Approximate values from a learned model for materials that may not exist (not first-principles results):

When Mg4RhOs3 in R-3m is calculated with ML-DFT (r2SCAN), the lowest plasma frequency ωp is 4.9 eV.

When Mn₂NiGa₈ in P4/mmm, tetragonal is calculated with ML-DFT (r2SCAN), the lowest plasma frequency ωp is 3.6 eV.

When Tb₂Ti₂Cr₂Ge₂B in P4/nmm, tetragonal is calculated with ML-DFT (r2SCAN), the lowest plasma frequency ωp is 1.1 eV.

We ran ML-DFT (r2SCAN) on La₂AuGa₃ in Pmm2, orthorhombic and found that its lowest plasma frequency ωp is 2.6 eV.

When Sr₉CaY₅Pd₂₇ in P1̄, triclinic is calculated with ML-DFT (r2SCAN), the lowest plasma frequency ωp is 2.3 eV.

We ran ML-DFT (r2SCAN) on Mg6Mn4Zn6Si3Ge5 in P-421m and found that its lowest plasma frequency ωp is 1.2 eV.

We ran ML-DFT (r2SCAN) on Hf₃Pd₁₂Bi in P4/mmm, tetragonal and found that its lowest plasma frequency ωp is 1.5 eV.

When Ca₂MgAu₃Zn₄ in P4̄m2, tetragonal is calculated with ML-DFT (r2SCAN), the lowest plasma frequency ωp is 4.6 eV.

When KCu₄As₃ in P4/mmm, tetragonal is calculated with ML-DFT (r2SCAN), the lowest plasma frequency ωp is 2.2 eV.

We ran ML-DFT (r2SCAN) on ScHf3S4 in Pmmm and found that its lowest plasma frequency ωp is 5.5 eV.

We ran ML-r2SCAN+rVV10 on Ca2CuAl in R3m and found that its lowest plasma frequency ωp is 4.0 eV.

We ran ML-DFT (r2SCAN) on TaNb₄Cu₄Ni₄ in P4/mmm, tetragonal and found that its lowest plasma frequency ωp is 2.5 eV.